ML estimates for possibly hypothetical materials:

Na in the Ag matrix (T = 900 K) was studied in ML-r2SCAN, where its free energy of grain boundary segregation equals -0.2 eV. MgMoO4 (C2/m) was studied in ML-r2SCAN+U, where its elastic shear modulus equals 35 GPa. Within ML-r2SCAN+rVV10 with HSE06 band edges, CaCN2(01-12) with a Pt(110) overlayer (remark: this method failed a lab check) is found to have a Φ_Bn of 3.0 eV. Immm Rb2PtS2(001) on Pm-3m CsHgF3(110) was studied in ML-r2SCAN+rVV10 with HSE06 band edges, where its valence-band offset (Rb2PtS2 minus CsHgF3) equals 1.9 eV.